Calculated results with some random noise added

{"formula": "4H-SiC", "case": "complex of a vacancy left by a missing Si atom and B substituting for Si at nearest-neighbour separation", "xc": "approximate HSE06", "remark": "B_Si–v_Si can rearrange into a lower defect", "ε(-1/-2) referenced to the valence band edge [eV]": 1.73}